Eu5(SO4)3Cl [P6_3/m, #176] was studied in ML-r²SCAN shifted to the HSE06 gap, where its refractive index at long wavelengths equals 1.82.
Se_{P} in BaCuSi2P3 [P2_1/m, #11] was studied in ML-r²SCAN with HSE06 band edges (remark: further charges may be stable), where its transition level below conduction band (0/-1) equals 0.01 eV.
Within ML-r²SCAN+rVV10, La4GeSe3 [I4/mmm] is found to have an interband ε2 (0.5 eV) of 8.8.
BaCaMn2O6(010) [Pmc2_1, #26] was studied in ML-r²SCAN+U, where its filled surface states above valence top equals 0.198 eV.
Ta10Ge6Si [P-31m, #162] was studied in ML-r2SCAN, where its transverse sound speed equals 2.80 km/s.
Within ML-r2SCAN, MgNb16FePt [Cmmm, #65] is found to have a mean interband ε2 from 800 to 2500 nm of 66.2.
Within ML-r2SCAN, LaSF [P63/mmc] is found to have a hole polaron binding of 121 meV.
Within ML-r2SCAN, HfZr3 [Pmm2, #25] is found to have an interband ε2 (1.5 eV) of 33.0.